crystal & theory & remark & barrier height ΦBn [eV] \\
\hline
NbAu2 (10-10) [P6/mmm]/Ba2In2O5 (100) [Ima2] interface & ML-r2SCAN+rVV10 with HSE06 band edges & this method failed a lab check & 0.21 \\
HfSi2 (010) [Cmcm]/ScAlCO (10-11) [R-3m] interface & ML-r2SCAN+rVV10 with HSE06 band edges & this method failed a lab check & 0.55 \\
NiTe2 (0001) [P-3m1]/As2Te3 (100) [C2/m] interface & ML-r2SCAN+rVV10 with HSE06 band edges & this method failed a lab check & 0.27 \\
Fm-3m Pt(111) on Fddd BaAu2P4(011) & ML-r2SCAN+rVV10 with HSE06 band edges & this method failed a lab check & 0.49 \\